Calculated results with some random noise added

compound; symmetry; system; method; remark; result
wurtzite ZnO; -; Li–Li complex (LiZn–LiZn); approximate HSE; "a level of Li_Zn(0) may be missing; Li_Zn probably holds its hole too weakly here"; complex binding energy (energy cost of separating the pair) for neutral pair from neutral constituents 0.17 eV
molybdenite (MoS2); P6_3/mmc; W–H complex (W_Mo–H_i); approximate HSE; -; (+/0) thermodynamic transition level above the valence band edge 0.95 eV
2H-WSe2; P63/mmc; Mo on W's site next to a vacancy of W; approximate HSE; -; complex binding energy (energy cost of separating the pair) for Mo_W^0 + V_W^2- -> (Mo_W–V_W)^2- 0.2 eV
HfZrO4; Pc; Ga–La complex (GaHf–LaZr), modeled as an ordered alloy; approximate HSE; -; complex binding energy (energy cost of separating the pair) for Fermi level in the middle of the gap -0.1 eV
InGaAs2; P-4m2; Pt migration by the interstitial mechanism, ordered zinc-blende, charge 0; approximate r²SCAN; -; E_m (3D) 0.51 eV
zinc blende GaSb; F-43m; Be–vacancy complex (BeGa–VGa); approximate HSE; Be_Ga–v_Ga(-1) may not be converged; complex binding energy (energy cost of separating the pair) for neutral pair from neutral constituents 0.18 eV
corundum (Al2O3); -; Ca–F complex (CaAl–FO); approximate HSE; -; complex binding energy (energy cost of separating the pair) for Fermi level at the conduction band minimum 0.95 eV
argutite (GeO2); -; oxygen divacancy (VO–VO); approximate HSE; v_O–v_O(+4) may not be converged; (4+/2+) thermodynamic transition level above the valence band edge 1.05 eV
diamond-cubic Ge; Fd-3m; S on Ge's site next to Sn on Ge's site; approximate HSE; -; complex binding energy (energy cost of separating the pair) for Fermi level at the conduction band minimum 0.23 eV
zinc-blende GaAs; F-43m; Si on As's site next to Si on Ga's site; approximate HSE; -; complex binding energy (energy cost of separating the pair) for neutral pair from neutral constituents 2.08 eV
hexagonal GaN; -; Ca–Cd complex (CaGa–CdGa); approximate HSE; -; complex binding energy (energy cost of separating the pair) for Ca_Ga^- + Cd_Ga^- -> (Ca_Ga–Cd_Ga)^2- -0.35 eV
β-Ga2O3; -; diffusion of interstitial Cl, singly negative; approximate r²SCAN; -; migration barrier E_m in the [0 1 0] direction 0.03 eV
monoclinic ZrO2; -; F–Ti complex (FO–TiZr); approximate HSE; -; (+/0) thermodynamic transition level below the conduction band edge 2.03 eV
rhombohedral YOF; -; vacancy-assisted diffusion of substitutional Sc on Y sites, triply negative; approximate r²SCAN; -; migration energy for two-dimensional diffusion in the (0 0 1) plane 2.87 eV
baddeleyite-type HfO2; -; Mg–Cu complex (Mg_Hf–Cu_i); approximate HSE; -; complex binding energy (energy cost of separating the pair) for Mg_Hf^0 + Cu_i^2+ -> (Mg_Hf–Cu_i)^2+ 0.68 eV
cubic Y2O3; Ia-3; Zr–H complex (Zr_Y–H_i); approximate HSE; -; complex binding energy (energy cost of separating the pair) for Zr_Y^+ + H_i^+ -> (Zr_Y–H_i)^2+ -0.58 eV
rock salt MgO; -; Al–Ti complex (AlMg–TiMg); approximate HSE; -; (3+/2+) thermodynamic transition level above the valence band edge 2.79 eV
InGaZnO4; P2/m; Al–vacancy complex (AlZn–VGa), modeled as an ordered alloy; approximate HSE; "the host may rearrange around Al_Zn–v_Ga(+1); Al_Zn–v_Ga can rearrange into a lower defect; the host may rearrange around v_Ga(0); v_Ga can rearrange into a lower defect"; complex binding energy (energy cost of separating the pair) for Al_Zn^+ + V_Ga^0 -> (Al_Zn–V_Ga)^+ 1.01 eV
ZrSiO4; I4_1/amd; N–Y complex (NO–YZr); approximate HSE; -; (0/-) thermodynamic transition level above the valence band edge 2.58 eV
alpha-quartz SiO2; P3221; vacancy of Si next to interstitial H; approximate HSE; v_Si–H_i(-1) may not be converged; (0/-) thermodynamic transition level above the valence band edge 3.66 eV
Si2N2O; Cmc2_1; C–O complex (CN–ON); approximate HSE; C_N–O_N(0) has rearranged away from the named sites; (+/0) thermodynamic transition level below the conduction band edge 5.45 eV
wurtzite BeO; -; diffusion of interstitial Ga, triply positive; approximate r²SCAN; -; migration energy for two-dimensional diffusion in the (0 0 1) plane 1.74 eV
diamond (C); -; Be–H complex (Be_C–H_i); approximate HSE; at or just beyond a band edge in HSE06; (+/0) thermodynamic transition level above the valence band edge 0.19 eV
c-BN; -; C–vacancy complex (CB–VN); approximate HSE; "C_B–v_N can rearrange into a lower defect; v_N can rearrange into a lower defect"; complex binding energy (energy cost of separating the pair) for C_B^+ + V_N^- -> (C_B–V_N)^0 2.95 eV